* As4Sc5Se (space group Immm, #71): ML-r²SCAN+rVV10 formation energy -1.71 eV per atom
* NaLi3Sn4F20 (space group P-1): ML-r²SCANh (remark: without LO-TO splitting) maximum zone-center phonon frequency (no LO-TO splitting) 676 cm-1
* Nb2W3O14 (niobium tungsten oxide) (space group P1, #1): ML-r²SCAN and r²SCAN+rVV10 ε_∞ 5.09
* Al(001) deposited on Ta2Si(112) (CuAl2 structure): ML-r²SCAN+rVV10 (remark: this method failed a lab check) work of separation (WoS) 3.22 J m-2
* Zn0.0625Cd0.9375Te/Hg0.125Mg0.875Te on ZnTe(001): ML-HSE06 with spin–orbit coupling (remark: this method failed a lab check) valence-band edge of Zn0.0625Cd0.9375Te above that of Hg0.125Mg0.875Te 0.56 eV
* ZnTe (space group P63mc), (10-13) surface: an ML model of the study of adsorption in HSE06+D4 (starting from r²SCAN's structures) energy of adsorption of chlorine from D4-corrected HSE06 0.20 eV
* amorphous Al2O3/Zn3Sb interface: ML-r2SCAN meta-GGA (remark: a learned potential made the glass; this method failed a lab check) effective metal work function 3.93 eV
* In0.8125Ga0.1875P/In0.0625Ga0.9375As0.125Sb0.875 on InAs(001): ML-HSE06 with spin–orbit coupling (remark: this method failed a lab check) valence-band edge of In0.8125Ga0.1875P above that of In0.0625Ga0.9375As0.125Sb0.875 -0.72 eV